* Ba3 Nb32 O56 Zn1 (space group Pm, monoclinic), at 300 K: ML-r2SCAN meta-GGA isotopically pure lattice thermal conductivity 3.1 W/(m K)
* Nb3V3Bi2O18 (space group P21/m), at 300 K: ML-r2SCAN meta-GGA isotopically pure lattice thermal conductivity 1.5 W/(m K)
* CsZr2(NO4)3 (space group R-3c), at 300 K: ML-r2SCAN meta-GGA isotopically pure lattice thermal conductivity 0.8 W/(m K)
* Bi3 C1 O6 Te1 (space group P1̄, triclinic): ML-r2SCAN meta-GGA mean lattice thermal conductivity with one isotope of each element at 300 K by the Boltzmann equation in r2SCAN 1.2 W/(m K)
* BaGa4O7 (space group Pnma): ML-r2SCAN meta-GGA mean lattice thermal conductivity with one isotope of each element at 300 K by the Boltzmann equation in r2SCAN 1.3 W/(m K)
* Ba6 F18 I3 Mn3 Zn1 (space group Pnnm, orthorhombic), at 300 K: ML-r2SCAN+U isotopically pure lattice thermal conductivity 0.9 W/(m K)
* Ge1 Mg2 Se4 (space group I4̄, tetragonal), at 300 K: ML-r2SCAN+rVV10 isotopically pure lattice thermal conductivity 5 W/(m K)
* Hg2 In1 Na1 S4 (space group I4̄2m, tetragonal), temperature: 300: ML-r2SCAN meta-GGA mean lattice thermal conductivity with one isotope of each element at 300 K by the Boltzmann equation in r2SCAN 0.6 W/(m K)
* CuAgHF4 (space group Pbam), at 300 K: ML-r2SCAN+U isotopically pure lattice thermal conductivity 1.4 W/(m K)
* Bi1 Ga2 O10 Sc1 Si2 (space group Pmn2₁, orthorhombic), at 300 K: ML-r2SCAN meta-GGA isotopically pure lattice thermal conductivity 4 W/(m K)
* F2 Fe1 O2 Y1 (space group C2/c, monoclinic), at 300 K: ML-r2SCAN+U isotopically pure lattice thermal conductivity 5 W/(m K)
* Au1 Se4 V1 (space group I4₁/a, tetragonal): ML-r2SCAN meta-GGA mean lattice thermal conductivity with one isotope of each element at 300 K by the Boltzmann equation in r2SCAN 2.1 W/(m K)